Task: estimate the ML-HSE06+SOC result for the InAsSb (Sb content 12.5%)/InGaSb (In content 31.25%) heterojunction, coherently strained to (110)-oriented GaSb (remark: this method failed a lab check).
Answer: electron barrier from the first layer into the second 0.8 eV

Task: estimate the ML-HSE06+SOC result for the Hg0.5625Cd0.4375S0.125Se0.875/AlAsSb (Sb content 43.75%) heterojunction, coherently strained to (001)-oriented InP (remark: this method failed a lab check).
Answer: electron barrier from the first layer into the second 1.5 eV

Task: estimate the ML-HSE06+SOC result for the SiGe (Ge content 75%)/SiGe (Ge content 56.25%) heterojunction, coherently strained to (001)-oriented Si (remark: this method failed a lab check).
Answer: electron barrier from the first layer into the second -0.1 eV

Task: estimate the ML-HSE06+SOC result for the SiGe (Ge content 90.625%)/AlGaAs (Al content 43.75%) heterojunction, coherently strained to (110)-oriented Ge (remark: this method failed a lab check).
Answer: electron barrier from the first layer into the second 0.3 eV

Q: What does ML-HSE06+SOC give for the AlPSb (Sb content 31.25%)/SnGe (Ge content 46.875%) heterojunction, coherently strained to (110)-oriented GaAs (remark: this method failed a lab check)?
A: The electron barrier from the first layer into the second is -0.2 eV.

Q: What does ML-HSE06+SOC give for the In0.1875Ga0.8125As0.5Sb0.5/Cd0.125Mg0.875S0.9375Se0.0625 heterojunction, coherently strained to (001)-oriented In0.625Al0.375As (remark: this method failed a lab check)?
A: The electron barrier from the first layer into the second is 0.6 eV.

Task: estimate the ML-HSE06+SOC result for the GaAs/AlAsP (P content 68.75%) heterojunction, coherently strained to (001)-oriented GaAs0.9375Sb0.0625 (remark: this method failed a lab check).
Answer: electron barrier from the first layer into the second -0.2 eV

Q: What does ML-HSE06+SOC give for the InGaAs (In content 81.25%)/ZnSeTe (Te content 37.5%) heterojunction, coherently strained to (001)-oriented GaAs (remark: this method failed a lab check)?
A: The electron barrier from the first layer into the second is 0.9 eV.

Q: What does ML-HSE06+SOC give for the Al0.25Ga0.75As0.1875Sb0.8125/In0.6875Ga0.3125As0.4375Sb0.5625 heterojunction, coherently strained to (001)-oriented GaSb (remark: this method failed a lab check)?
A: The electron barrier from the first layer into the second is -0.6 eV.

Q: What does ML-HSE06+SOC give for In0.1875Al0.25Ga0.5625As/InP on InP(110) (remark: this method failed a lab check)?
A: The electron barrier from the first layer into the second is 0.1 eV.

Q: What does ML-HSE06+SOC give for the GaAsSb (Sb content 81.25%)/GaSb heterojunction, coherently strained to (110)-oriented AlSb (remark: this method failed a lab check)?
A: The electron barrier from the first layer into the second is 0.3 eV.

Task: estimate the ML-HSE06+SOC result for the MgSSe (Se content 6.25%)/InGaP (In content 43.75%) heterojunction, coherently strained to (001)-oriented GaAs (remark: this method failed a lab check).
Answer: electron barrier from the first layer into the second -0.4 eV

Q: What does ML-HSE06+SOC give for Zn0.875Mg0.125Se/In0.5Al0.5P on GaAs(110) (remark: this method failed a lab check)?
A: The electron barrier from the first layer into the second is 0.1 eV.

Task: estimate the ML-HSE06+SOC result for the AlGaAs (Al content 31.25%)/In0.625Al0.375As0.375P0.625 heterojunction, coherently strained to (001)-oriented GaAs (remark: this method failed a lab check).
Answer: electron barrier from the first layer into the second -0.1 eV

Q: What does ML-HSE06+SOC give for In0.3125Ga0.6875As/In0.875Al0.125As on GaSb(110) (remark: this method failed a lab check)?
A: The electron barrier from the first layer into the second is 0.2 eV.

Task: estimate the ML-HSE06+SOC result for the ZnCdS (Zn content 37.5%)/GaAs heterojunction, coherently strained to (001)-oriented InP (remark: this method failed a lab check).
Answer: electron barrier from the first layer into the second 0.0 eV

Task: estimate the ML-HSE06+SOC result for the InGaAs (In content 50%)/In0.75Al0.25As0.8125P0.1875 heterojunction, coherently strained to (001)-oriented InP (remark: this method failed a lab check).
Answer: electron barrier from the first layer into the second 0.2 eV

Q: What does ML-HSE06+SOC give for the In0.4375Al0.0625Ga0.5As/ZnSe heterojunction, coherently strained to (001)-oriented GaAs (remark: this method failed a lab check)?
A: The electron barrier from the first layer into the second is 0.4 eV.

Task: estimate the ML-HSE06+SOC result for the InAlSb (In content 75%)/SiGe (Ge content 6.25%) heterojunction, coherently strained to (001)-oriented Si (remark: this method failed a lab check).
Answer: electron barrier from the first layer into the second 0.0 eV

Q: What does ML-HSE06+SOC give for the GaAsP (P content 87.5%)/AlGaP (Al content 93.75%) heterojunction, coherently strained to (001)-oriented InAs (remark: this method failed a lab check)?
A: The electron barrier from the first layer into the second is 0.1 eV.

Q: What does ML-HSE06+SOC give for the InP/AlSb heterojunction, coherently strained to (001)-oriented InP (remark: this method failed a lab check)?
A: The electron barrier from the first layer into the second is 0.6 eV.

Task: estimate the ML-HSE06+SOC result for GaAs/Mg0.0625Zn0.5625Cd0.375Se0.9375Te0.0625 on GaAs(001) (remark: this method failed a lab check).
Answer: electron barrier from the first layer into the second -0.2 eV

Q: What does ML-HSE06+SOC give for In0.3125Ga0.6875P/In0.375Ga0.625P on GaAs(001) (remark: this method failed a lab check)?
A: The electron barrier from the first layer into the second is 0.0 eV.

Task: estimate the ML-HSE06+SOC result for the InAlAs (In content 75%)/InAlAs (In content 56.25%) heterojunction, coherently strained to (001)-oriented InP (remark: this method failed a lab check).
Answer: electron barrier from the first layer into the second 0.3 eV

Q: What does ML-HSE06+SOC give for In0.1875Ga0.8125As/In0.125Ga0.875As on GaAs(001) (remark: this method failed a lab check)?
A: The electron barrier from the first layer into the second is 0.0 eV.

Task: estimate the ML-HSE06+SOC result for the ZnCdSe (Zn content 12.5%)/Hg0.1875Zn0.5Cd0.3125Se heterojunction, coherently strained to (001)-oriented Zn0.25Cd0.75Se (remark: this method failed a lab check).
Answer: electron barrier from the first layer into the second 0.0 eV

Task: estimate the ML-HSE06+SOC result for the InAlAs (In content 68.75%)/HgCdS (Hg content 18.75%) heterojunction, coherently strained to (110)-oriented In0.9375Ga0.0625P (remark: this method failed a lab check).
Answer: electron barrier from the first layer into the second -0.5 eV

Q: What does ML-HSE06+SOC give for the InGaSb (In content 18.75%)/ZnMgTe (Zn content 75%) heterojunction, coherently strained to (001)-oriented GaSb (remark: this method failed a lab check)?
A: The electron barrier from the first layer into the second is 0.7 eV.

Task: estimate the ML-HSE06+SOC result for the GaAsSb (Sb content 50%)/In0.3125Ga0.6875As0.5P0.5 heterojunction, coherently strained to (001)-oriented InAs (remark: this method failed a lab check).
Answer: electron barrier from the first layer into the second -0.1 eV

Q: What does ML-HSE06+SOC give for In0.9375Al0.0625As0.6875Sb0.3125/InAs on AlAs0.125Sb0.875(001) (remark: this method failed a lab check)?
A: The electron barrier from the first layer into the second is -0.2 eV.

Task: estimate the ML-HSE06+SOC result for In0.375Al0.1875Ga0.4375As/GaAs0.3125Sb0.6875 on InP(001) (remark: this method failed a lab check).
Answer: electron barrier from the first layer into the second 0.3 eV

Task: estimate the ML-HSE06+SOC result for Al0.125Ga0.875As0.875P0.125/AlAs0.6875P0.3125 on Si0.40625Ge0.59375(110) (remark: this method failed a lab check).
Answer: electron barrier from the first layer into the second -0.3 eV